Ag6Mo2O7BrF3 in P3m1 by ML-DFT-r2SCAN => unsigned hydrostatic piezo coefficient d_h 0.44 pC/N
film of NbCr2 on Si(111), with Pd segregation by ML-r2SCAN with HSE06 band edges (remark: this method failed a lab check) => Schottky barrier height for holes 0.57 eV
Ti8NbBi2 in C2/m by ML-DFT-r2SCAN => magnetic moment per atom 0.000 μ_B/atom
Ru3B in I-4 by ML-DFT-r2SCAN => stiffness coefficient c11 441 GPa